crystal & space group & method & predicted dE_g^dir/d ln V [eV] \\
\hline
Sc2SO6 & P321 & ML-r²SCAN & -3.1 \\